These calculated values have been blurred a little, so none is exact.

Based on approximate r2SCAN+rVV10, the ideal work of separation (W_sep) for Pm-3n Nb3Au(100) on Cmcm ZrSi(010) is estimated at 4.00 J/m2.
Our approximate r2SCAN+rVV10 estimate of the ideal work of separation (W_sep) for Ti5Si4(100) deposited on aluminum antimonide (110) (remark: this method failed a lab check: work of separation) is about 1.1 J/m2.
The table lists the approximate r2SCAN+rVV10 ideal work of separation (W_sep) for P42/mnm FeF2(101) on P42/mnm MgF2(101) as about 1.4 J/m2.
The approximate r2SCAN+rVV10 functional places the ideal work of separation (W_sep) for magnesium aluminate (100) deposited on sodium chloride (100) at about 1.1 J/m2.
The approximate r2SCAN+rVV10 value of the ideal work of separation (W_sep) for lanthanum ferrite (100) deposited on rhombohedral barium titanate (11-20) is about 3.13 J/m2.
Question: For rhombohedral barium titanate (11-20) deposited on La2TiO5(001), what is the ideal work of separation (W_sep) in approximate r2SCAN+rVV10? Answer: 1.14 J/m2.
Our approximate r2SCAN+rVV10 estimate of the ideal work of separation (W_sep) for tin monoxide (001) deposited on arsenic telluride (001) is 0.64 J/m2.
[approximate r2SCAN+rVV10] The separation work for molybdenum mononitride (10−10) covered by Cu3Au(111) is 2.64 J/m2.
Turning to Ge4As2Te7(0001) deposited on Mg3NF3(100), the approximate r2SCAN+rVV10 ideal work of separation (W_sep) amounts to 0.3 J/m2.
Note that the approximate r2SCAN+rVV10 ideal work of separation (W_sep) for NbGa3(001) deposited on PZT 50/50 (110) [perovskite (100)] (remark: this method failed a lab check: work of separation) is 1.44 J/m2.
Note on P4/mmm MnIr(101) on R-3m MgCN2(01-12) (remark: this method failed a lab check: work of separation): ideal work of separation (W_sep) with approximate r2SCAN+rVV10 is 0.7 J/m2.
Entry for molybdenum diselenide (0001) deposited on SnF3(110): approximate r2SCAN+rVV10 ideal work of separation (W_sep) = 0.1 J/m2.
Density functional theory with approximate r2SCAN+rVV10 puts the separation work for lithium carbonate (001) covered by cadmium(0001) (remark: this method failed a lab check: a work of adhesion's change between two substrates) at 0.59 J/m2.
With the approximate r2SCAN+rVV10 functional, the separation work for ZrO2-terminated barium zirconate (001) covered by titanium nitride (001) (remark: this method failed a lab check: a work of adhesion's change between two substrates) works out to about 0.49 J/m2.
The approximate r2SCAN+rVV10 number for the separation work of magnesium titanate (0001) covered by tungsten(110) (remark: this method failed a lab check: a work of adhesion's change between two substrates) is about 1.48 J/m2.
Question: For distrontium silicide (100) deposited on CaIn2P2(0001), what is the ideal work of separation (W_sep) in approximate r2SCAN+rVV10? Answer: 1.57 J/m2.
This section concerns cubic niobium nitride (100) deposited on trinickel diselenide (10-11), whose ideal work of separation (W_sep) in approximate r2SCAN+rVV10 is 1.44 J/m2.
Note that the approximate r2SCAN+rVV10 ideal work of separation (W_sep) for VIr3(111) deposited on SrPd5(0001) is about 3.90 J/m2.
